Formula & Space group & Case & Functional & Remark & Result \\
\hline
AlMg on amorphous Al2O3 & - & - & ML-r2SCAN & a learned potential made the glass; this method failed a lab check & metal gate effective work function 3.46 eV \\
ZrTa2C3 & P-3m1 & (01-11) surface & ML-r2SCAN+rVV10 & - & surface energy per unit area 2.46 J/m² \\
melt-quenched amorphous Y$_{0.36}$Si$_{0.27}$Sr$_{0.23}$Al$_{0.14}$O$_{0.76}$N$_{0.51}$ & - & - & ML-HSE06 & a learned potential made the glass & predicted E$_{gap}$ (incl. tail states) 3.59 eV \\
Na2O & Pn-3m & (221) surface, from the bulk band edges & ML-r2SCAN & - & IP 2.68 eV \\
tetragonal ordered W$_{0.5}$Mo$_{0.5}$Ga$_2$ & P4/mmm, #123 & (001) surface & ML-RPBE & - & E$_{ad}$ of H using RPBE -0.18 eV \\
melt-quenched amorphous Ge$_{49}$S$_{35}$Ga$_{12}$Al$_4$ & - & - & ML-r2SCAN+D3 & a learned potential made the glass & ΔE$_{form}$ -0.27 eV/atom \\
orthorhombic ScPd$_3$Al & Cmmm, #65 & - & ML-r2SCAN & - & rigidity modulus 45.5 GPa \\
melt-quenched amorphous MgO-SiO$_2$-Al$_2$O$_3$ (molar ratio 67.8:23:9.3) & - & - & ML-HSE06 & a learned potential made the glass & predicted E$_{gap}$ (incl. tail states) 4.93 eV \\
Ga$_2$AsP with an a-Nd$_{0.7}$Dy$_{0.3}$O$_{1.5}$ overlayer & - & - & ML-r2SCAN with hybrid band edges & a learned potential made the glass; this method failed a lab check; 4f levels left out & conduction band discontinuity (Nd$_{0.7}$Dy$_{0.3}$O$_{1.5}$ minus Ga$_2$AsP) 1.30 eV \\
a-Fe$_{61}$B$_{20}$C$_{13}$Nb$_6$ & - & - & ML-r2SCAN & a learned potential made the glass & per-atom formation energy 0.09 eV/atom \\
trigonal Ba$_2$SnO$_3$ & P$\bar{3}$, #147 & - & ML-r2SCAN & - & m$_e$* 0.93 mₑ \\
tetragonal MgRh$_2$Zn$_2$ & P4/mbm, #127 & (201) surface & ML-r2SCAN & - & surface energy per unit area 1.55 J/m² \\
tetragonal MgCdGe$_2$As$_4$ & I$\bar{4}$, #82 & - & ML-r2SCANh & - & formation energy per atom -0.27 eV/atom \\
TiC(100)/monolayer SnSe contact & - & - & ML-r2SCAN+rVV10 with HSE06 band edges & this method failed a lab check & Schottky barrier Φ$_n$ 1.07 eV \\
monoclinic Au$_2$ZnRh$_8$ & C2/m, #12 & - & ML-r2SCAN & - & plasma frequency 3.63 eV \\
hexagonal NaZr$_2$O$_2$N & P6$_3$/mmc, #194 & - & ML-r2SCAN & - & predicted band gap E$_g$ 0.00 eV \\
junction between Sn$_{0.03125}$Si$_{0.96875}$ and Si$_{0.875}$Ge$_{0.09375}$Sn$_{0.03125}$ on a (001) Si$_{0.75}$Ge$_{0.25}$ substrate & - & - & ML-HSE06 + spin-orbit coupling & this method failed a lab check & valence band lineup (Si$_{0.96875}$Sn$_{0.03125}$ measured from Si$_{0.875}$Ge$_{0.09375}$Sn$_{0.03125}$) -0.07 eV \\
rhombohedral K$_3$Tl$_2$Br$_9$ & R$\bar{3}$c, #167 & - & ML-r2SCAN+rVV10 & - & m$_e$* 0.45 mₑ \\
Ba5As2OSe & P1 & (1-11) surface & ML-r2SCAN+rVV10 & - & surface energy per unit area 0.61 J/m² \\
Zn3Ga & Pm-3m & - & ML-r2SCAN & - & bulk modulus B 76 GPa \\
bilayer Zr3Se2 & - & - & ML-r2SCAN+rVV10 & this method failed a lab check & work of adhesion (W$_{ad}$) 0.451 J/m² \\
Dy5Se6S & C2/m & neutral S vacancy, S-rich & ML-r2SCAN & - & E$_f$ 4.94 eV \\
melt-quenched amorphous SiO$_2$-Ga$_2$O$_3$-ZnO (molar ratio 81.1:11.1:7.8) & - & - & ML-r2SCAN+rVV10 & a learned potential made the glass & dens. 2.74 g/cm³ \\
tetragonal Ti$_4$CrMn$_5$ & P4/mmm, #123 & - & ML-r2SCAN & - & plasma frequency 4.18 eV \\
cubic Na$_8$SnN$_4$ & Fd$\bar{3}$m, #227 & - & ML-r2SCAN & - & predicted band gap E$_g$ 0.68 eV \\
monoclinic SrGaTaO$_5$ & C2/c, #15 & La-on-Sr substitution (La$_{\mathrm{Sr}}$), optimal growth conditions for forming the defect & ML-r2SCAN with HSE06 band edges & further charges may be stable & ΔH$_f$ (E$_F$ = E$_{VBM}$ + E$_g$/2) -0.87 eV \\
Zn2N & P63mc & - & ML-r2SCAN & - & plasma frequency 4.11 eV \\
junction between Zn$_{0.6875}$Mg$_{0.3125}$O and Ga$_{0.75}$Al$_{0.25}$N on a (0001) In$_{0.25}$Ga$_{0.75}$N substrate & - & - & ML-HSE06 + spin-orbit coupling & this method failed a lab check & valence band lineup (Mg$_{0.3125}$Zn$_{0.6875}$O measured from Al$_{0.25}$Ga$_{0.75}$N) -0.15 eV \\
MgHg2Te2S & Cmc21 & - & ML-HSE06 & - & electronic dielectric constant 7.54 \\
amorphous Sc62Ta12B14Ga12 & - & - & ML-r2SCAN & a learned potential made the glass & dens. 4.92 g/cm³ \\
rhombohedral CaHfN$_2$ & R$\bar{3}$m, #166 & - & ML-HSE06 & - & electronic dielectric constant 7.21 \\
monoclinic CaPbV$_2$O$_8$ & Cc, #9 & - & ML-r2SCAN & - & static dielectric constant ε$_0$ 14.7 \\